Machine-learning estimates, not calculations

With surrogate r2SCAN, we obtain for the N interstitial in charge state +1 in LaAlO3 (R-3c) (rhombohedral) an energy barrier for diffusion (excluding formation) of 1.84 eV. With ML-r2SCAN, we obtain for migration of interstitial As in ZrO2 (P42/nmc) (tetragonal, charge -1) a migration enthalpy of 0.99 eV. Calculations on Mn interstitial in charge state +2 in Ge (Fd-3m) (diamond-cubic) with ML-estimated r2SCAN yield a migration barrier of 0.5 eV. With ML-estimated r2SCAN, we obtain for Se migration by the interstitial mechanism in Ga2O3 (C2/m) (β-phase, charge +2) a migration enthalpy of 0.66 eV. Calculations on interstitial In diffusion in SiC (P63mc) (4H, charge -1) with ML-predicted r2SCAN yield a diffusion barrier of 2.19 eV. With estimated r2SCAN, we obtain for interstitial Ge in the +2 charge state in AlN (wurtzite) a rate-limiting migration barrier of 1.19 eV. With ML-predicted r2SCAN, we obtain for interstitial C atoms carrying total charge +2 in MgO (Fm-3m) (rock-salt) a migration energy of 2.08 eV. With ML-predicted r2SCAN, we obtain for Hf migration by the interstitial mechanism in Y2O3 (Ia-3) (bixbyite, charge +2) a hopping barrier for long-range diffusion of 2.11 eV.